| compound | space group | system | method | remark | ε(+/0) − Ev [eV] |
|---|---|---|---|---|---|
| HgAg2S2 | P21/c, No. 14 | mercury self-interstitial (Hg_i) | ML-HSE06 hybrid DFT | further charges may be stable | 1.20 |
| Ca2PrZn3P5 | Cmcm | interstitial Ca | ML-r²SCAN with HSE06 band edges | further charges may be stable; 4f levels left out | 0.62 |
| CaAlTaO5 | C2/c | Nd on Ca's site | ML-r²SCAN with HSE06 band edges | further charges may be stable; 4f levels left out | 4.93 |
| AgAl2KTe4 | P-1, No. 2 | silicon atom occupying an aluminum lattice site (Si_Al) | ML-HSE06 hybrid DFT | further charges may be stable | 1.45 |
| ZnCa2O3 | Cmc21, No. 36 | iron atom occupying a zinc lattice site (Fe_Zn) | ML-HSE06 hybrid DFT | further charges may be stable | 2.88 |
| beryllium telluride | P63mc, No. 186 | hydrogen interstitial defect (H_i) | ML-HSE06 hybrid DFT | further charges may be stable | 0.67 |
| ZnCl2·3H2O | P-1, No. 2 | titanium atom occupying a hydrogen lattice site (Ti_H) | ML-HSE06 hybrid DFT | further charges may be stable | 3.86 |
| Ga4As3P | P-43m, No. 215 | phosphorus on the arsenic site (P_As) | ML-r²SCAN+rVV10 with HSE06 band edges | further charges may be stable | 0.01 |
| Hf2ON2 | I4/mmm, No. 139 | fluorine atom occupying an oxygen lattice site (F_O) | ML-HSE06 hybrid DFT | further charges may be stable | 3.03 |
| SnHf7O16 | P2, No. 3 | tin vacancy (V_Sn) | ML-r²SCAN with HSE06 band edges | further charges may be stable | 1.34 |
| CaMgGe2O6 | R-3, No. 148 | fluorine atom occupying an oxygen lattice site (F_O) | ML-r²SCAN with HSE06 band edges | further charges may be stable | 4.79 |
| KMgF3 | Pm-3m | P on F's site | ML-DD-RSH-CAM | further charges may be stable | 5.59 |
| B2Ti2SiO9 | C2/m | Ti vacancy | ML-HSE06 hybrid DFT | further charges may be stable | 1.23 |
| Cu3Y3Sb4 | I-43d, No. 220 | tungsten atom occupying an antimony lattice site (W_Sb) | ML-r²SCAN with HSE06 band edges | further charges may be stable | 0.27 |
| Si2Ge3 | P-1 | Ge vacancy | ML-DD-RSH-CAM | further charges may be stable | 0.07 |
| chalcopyrite AlGaP2 | - | phosphorus on the gallium site (P_Ga) | ML-r²SCAN with HSE06 band edges | further charges may be stable | 1.41 |
| SnCa6O8 | Fm-3m, No. 225 | antimony atom occupying a tin lattice site (Sb_Sn) | ML-HSE06 hybrid DFT | further charges may be stable | 4.38 |
| barium triselenide | P-421m, No. 113 | chlorine atom occupying a selenium lattice site (Cl_Se) | ML-DD-RSH-CAM | further charges may be stable | 0.77 |
| BeSiN2 | P-42c | interstitial Be | ML-r²SCAN with HSE06 band edges | further charges may be stable | 4.39 |
| InCd2AgSe4 | I-42m, No. 121 | zirconium atom occupying a cadmium lattice site (Zr_Cd) | ML-HSE06 hybrid DFT | further charges may be stable | 1.20 |
| rock salt magnesium oxide | - | oxygen vacancy (V_O) | ML-DD-RSH-CAM | further charges may be stable | 5.12 |
| CuLa3GeSe7 | P63, No. 173 | vanadium atom occupying a copper lattice site | ML-r²SCAN+rVV10 with HSE06 band edges | further charges may be stable | 1.71 |
| Sr2GeSiN4 | I-4, No. 82 | nitrogen vacancy (V_N) | ML-DD-RSH-CAM | further charges may be stable | 3.50 |
| Be2Y2SiO7 | P-3c1, No. 165 | oxygen vacancy (V_O) | ML-r²SCAN with HSE06 band edges | further charges may be stable | 4.16 |